Estimates, from a fitted model

Columns: ML-estimated band gap [electron volts]; ML-estimated Debye temperature [K]
SiSbSe3 1.18 200
SnGdCsS4 2.86 190
CsPb0.14Sn0.86I3 1.27 120
Ga0.3Si0.7 0.88 440
Sc2Si4Sb6Pb9S25 1.65 200
B2CuSr2Te6 (P21/c, No. 14) 1.31 180
CsHf0.65W1.35O6 3.51 290
BiNiNbO5 (P-1) 2.47 370
Li0.03Cu1.93S 2.13 260
AgKSe2 1.37 160
Cs4.8Rb0.2IO6 2.87 170
BaH3C5N2ClO2 3.61 260
SnFeTl2Se4 0.97 150
ZnS0.64Se0.36 3.13 310
Sr0.8Sc2Be0.2S4 2.39 380
Ba3Fe2SO9 2.28 370
Sr1.6934Ca0.0706H2.529I 3.32 250
K2Au(BrO3)5 2.93 210
Nb3TiO6 0.46 530
Ga4LaNaS8 3.22 270
Cd4Ge0.98Si0.02S6Ni0.005 2.52 230
GaAgSe1.1O0.9 1.92 210
La0.95Ce0.05Br2.23I0.77 4.08 160
PNi2N3 2.11 650